A fitted model's guesses for materials that may not exist (not simulated directly).

Crystal & Theory & Remark & Formation energy [eV/atom] \\
\hline
amorphous S17Sb19Se12Te52 & ML-r2SCAN+rVV10 & a learned potential made the glass & 0.0 \\
amorphous Ag35As43P14Se8 & ML-r2SCAN+rVV10 & a learned potential made the glass & 0.1 \\
amorphous Zr0.45Al0.33Si0.15Ga0.07O1.8 & ML-r2SCAN+rVV10 & a learned potential made the glass & -3.3 \\
amorphous As16S19Sb59Te6 & ML-r2SCAN+rVV10 & a learned potential made the glass & 0.0 \\
amorphous Ga0.89Si0.11O1.555 & ML-r2SCAN+rVV10 & a learned potential made the glass & -2.1 \\
amorphous La0.51Al0.46P0.03O1.53 & ML-r2SCAN+rVV10 & a learned potential made the glass & -3.5 \\
amorphous Ag23S36Se33Te8 & ML-r2SCAN+rVV10 & a learned potential made the glass & 0.1 \\
amorphous As7P11Se13Te69 & ML-r2SCAN+rVV10 & a learned potential made the glass & 0.1 \\
amorphous Si0.47Ta0.41Hf0.12O2.205 & ML-r2SCAN+rVV10 & a learned potential made the glass & -3.0 \\
amorphous La0.77Mg0.23OxNy (N/(N+O) = 0.13) & ML-r2SCAN+rVV10 & a learned potential made the glass & -3.1 \\
amorphous Ta0.63Ti0.23Sr0.14O2.175 & ML-r2SCAN+rVV10 & a learned potential made the glass & -3.2 \\
amorphous Ta59Ti34Zr7 oxide & ML-r2SCAN+rVV10 & a learned potential made the glass & -3.1 \\
amorphous Ta74Al22La4 oxide & ML-r2SCAN+rVV10 & a learned potential made the glass & -3.1 \\
amorphous Si0.56La0.23Zr0.21OxNy (N/(N+O) = 0.35) & ML-r2SCAN+rVV10 & a learned potential made the glass & -2.6 \\
amorphous Ge34Sb30Se18Te18 & ML-r2SCAN+rVV10 & a learned potential made the glass & 0.0 \\
amorphous Sn0.84Ga0.16O1.92 & ML-r2SCAN+rVV10 & a learned potential made the glass & -1.8 \\
amorphous Si0.79Sr0.13Ca0.08OxNy (N/(N+O) = 0.4) & ML-r2SCAN+rVV10 & a learned potential made the glass & -2.3 \\
amorphous Te43Ge32La25 oxide & ML-r2SCAN+rVV10 & a learned potential made the glass & -2.0 \\
amorphous Al0.5Si0.45Ca0.05O1.7 & ML-r2SCAN+rVV10 & a learned potential made the glass & -3.1 \\
amorphous Si51K39Al10 oxide & ML-r2SCAN+rVV10 & a learned potential made the glass & -2.8 \\
amorphous Si60Al24Na10B6 oxide & ML-r2SCAN+rVV10 & a learned potential made the glass & -3.0 \\
amorphous W0.51Zr0.38Bi0.11O2.455 & ML-r2SCAN+rVV10 & a learned potential made the glass & -2.7 \\
amorphous As29S10Si9Te52 & ML-r2SCAN+rVV10 & a learned potential made the glass & 0.0 \\
amorphous As83Zr17 oxide & ML-r2SCAN+rVV10 & a learned potential made the glass & -1.9 \\